Estimated by a model fitted to DFT

Compound	Space group	System	Method	Remark	Result
3C-SiC	F-43m	Ga at a Si site beside Cl in place of one C atom	estimated HSE06	-	binding energy, neutral complex from neutral partners 3.34 eV
bixbyite Sc2O3	-	As on O's site next to Ga on Sc's site	ML-predicted HSE06	-	pair binding energy (As_O(0) + Ga_Sc(0) → As_O–Ga_Sc(0)) 1.06 eV
beta-Ga2O3	C2/m	first-neighbour pair formed by Mg substituting for Ga and one Ta atom in place of a host Ga atom	ML-HSE06	shallow levels aren't counted	ε(+1/0) referenced to the valence band edge 3.79 eV
SiGe, ordered as zinc blende (the real alloy is random)	-	Al on Ge's site next to Au on Si's site	ML-estimated HSE06	-	pair binding energy for a Fermi level at mid-gap 0.3 eV
bulk 2H-MoS2	-	nearest-neighbour configuration of Mg substituting for Mo and Be on the Mo sublattice	surrogate HSE06	-	pair binding energy for a Fermi level at the conduction band's bottom -1.36 eV
monoclinic HfO2	P21/c	one Na atom in an interstitial position in the first coordination shell of the Hf monovacancy	ML-HSE06	-	energy gain upon v_Hf(+1) + Na_i(+1) → v_Hf–Na_i(+2) 1.48 eV
rutile GeO2	-	Ca substituting for Ge and F occupying one O site on neighbouring sites	ML-predicted HSE06	-	energy lowering upon pairing, Ca_Ge(-2) + F_O(+1) → Ca_Ge–F_O(-1) 1.5 eV
quartz (SiO2)	P3221	C atom occupying an O site next to substitutional Ga on the O sublattice	ML-predicted HSE06	shallow levels aren't counted	E(+3/+2) − E_VBM 1 eV
C	Fd-3m	Ru migration by the interstitial mechanism, diamond-cubic, charge +1	estimated r2SCAN	-	migration enthalpy 2.03 eV
rhombohedral LiTaO3	-	Ni on interstitial sites carrying total charge +1	ML-estimated r2SCAN	-	hopping barrier for long-range diffusion 1.17 eV
orthorhombic Si2N2O	-	Hf_Si-Fe_i complex	ML-predicted HSE06	shallow levels aren't counted	+1/0 thermodynamic level (from VBM) 3.18 eV
rhombohedral LaAlO3	-	magnesium in place of one lanthanum atom paired with sulfur in place of one oxygen atom	ML-estimated HSE06	-	binding energy (positive if they attract) (Mg_La(-1) + S_O(+2) → Mg_La–S_O(+1)) 1.29 eV
antiferrodistortive SrTiO3	-	substitutional Si on the Sr sublattice next to a missing Ti atom	surrogate HSE06	-	binding energy (positive if they attract) (Fermi level at mid-gap) 0.93 eV
silicon	-	interstitial F next to interstitial Ni	surrogate HSE06	-	binding energy (positive if they attract) (between neutral defects) 0.21 eV
wurtzite AlN	P63mc	W occupying one Al site in the first coordination shell of one Ni atom in an interstitial position	ML-HSE06	shallow levels aren't counted	-1/-2 level, VBM-referenced 5.32 eV
α-GaN	-	F_N-Be_i complex	ML-HSE06	-	binding energy at E_F = the conduction band's bottom 1.22 eV